A fitted model's guesses for possibly hypothetical materials (not calculations):

Task: estimate the ML-r2SCAN+rVV10 result for R3m InSe(0001) on F-43m AlSb(110).
Answer: interface dipole (ID) 0.06 eV

Task: estimate the ML-r2SCAN+rVV10 result for rhombohedral SrSn2As2(0001) grown on TiPtSi(100) [F-43m].
Answer: interface dipole (ID) -0.79 eV

Q: What does ML-r2SCAN+rVV10 give for columbite MgNb2O6(100) grown on rhombohedral LaAlO3(10-14)?
A: The interface dipole (ID) is -1.61 eV.

Task: estimate the ML-r2SCAN+rVV10 result for body-centered tetragonal In(001) grown on tetragonal SnO2(101).
Answer: interface dipole (ID) -1.63 eV

Q: What does ML-r2SCAN+rVV10 give for monoclinic MoO2(010) grown on zinc-blende ZnTe(110)?
A: The interface dipole (ID) is 1.16 eV.

Task: estimate the ML-r2SCAN+rVV10 result for trigonal MgO2H2(0001) grown on trigonal MgI2(0001).
Answer: interface dipole (ID) -0.05 eV

Task: estimate the ML-r2SCAN+rVV10 result for trigonal CaCd2P2(0001) grown on tetragonal ZnF2(110).
Answer: interface dipole (ID) -0.81 eV

Q: What does ML-r2SCAN+rVV10 give for cubic Rb2TeCl6(100) grown on cubic KZnF3(110)?
A: The interface dipole (ID) is -1.07 eV.

Task: estimate the ML-r2SCAN+rVV10 result for cubic FeS2(100) grown on tetragonal Cu2ZnSiTe4(001).
Answer: interface dipole (ID) 0.45 eV

Q: What does ML-r2SCAN+rVV10 give for trigonal Cs2PtC2(10-10) grown on orthorhombic Ag2O3(110)?
A: The interface dipole (ID) is -4.54 eV.

Task: estimate the ML-r2SCAN+rVV10 result for cubic CoSi(100) grown on chalcopyrite CuAlTe2(110), lattice match 2.
Answer: interface dipole (ID) 0.00 eV

Task: estimate the ML-r2SCAN+rVV10 result for Fm-3m Ag(100) on I4/mmm K2MgH4(001).
Answer: interface dipole (ID) 2.90 eV